BiSi3P2 (P1); ML-r²SCAN; static dielectric constant κ 16
cobalt difluoride (Pnma); ML-r²SCAN+U and HSE06; static dielectric constant κ 6.5